Predictions of a model fitted to DFT for possibly hypothetical materials (not simulated directly)

crystal; symmetry; case; method; result
NaAc2MoClO10; I4_1/acd, no. 142; temperature: 300; ML-r²SCAN; mean lattice thermal conductivity with one isotope of each element at 300 K by the Boltzmann equation in r2SCAN 1.41 W/(m K)
ZnAl2O4; Fd-3m, no. 227; -; ML-r2SCAN+rVV10; mean lattice thermal conductivity with one isotope of each element at 300 K by the Boltzmann equation in r2SCAN 32.0 W/(m K)
In4GeS4; Pa-3, no. 205; -; ML-r2SCAN+rVV10; mean lattice thermal conductivity with one isotope of each element at 300 K by the Boltzmann equation in r2SCAN 4.4 W/(m K)
Zr18BiB3AuCl46; Cmce, no. 64; at 300 kelvin; ML-r2SCAN+rVV10; isotopically pure lattice thermal conductivity 0.89 W/(m K)
AgAlSiTe4; I-4; at 300 K; ML-r2SCAN+rVV10; isotopically pure lattice thermal conductivity 2.56 W/(m K)
KGeAsS5; Pbam, no. 55; at 300 kelvin; ML-r2SCAN+rVV10; isotopically pure lattice thermal conductivity 0.52 W/(m K)
SeZnS2; P-4m2, no. 115; -; ML-r2SCAN+rVV10; mean lattice thermal conductivity with one isotope of each element at 300 K by the Boltzmann equation in r2SCAN 7.7 W/(m K)
Mg2GeSiN4; Pmmn, no. 59; at 300 kelvin; ML-r2SCAN+rVV10; isotopically pure lattice thermal conductivity 58 W/(m K)
BaB2O3F2; P-1; at 300 K; ML-r²SCAN; isotopically pure lattice thermal conductivity 2.00 W/(m K)
Ac2NBr2Cl; Ibam, no. 72; at 300 kelvin; ML-r2SCAN+rVV10; isotopically pure lattice thermal conductivity 1.84 W/(m K)
Hg2Mo2O7; P-1; at 300 K; ML-r²SCAN; isotopically pure lattice thermal conductivity 1.93 W/(m K)
NaAu3Se3S; P2/c, no. 13; -; ML-r²SCAN; mean lattice thermal conductivity with one isotope of each element at 300 K by the Boltzmann equation in r2SCAN 0.94 W/(m K)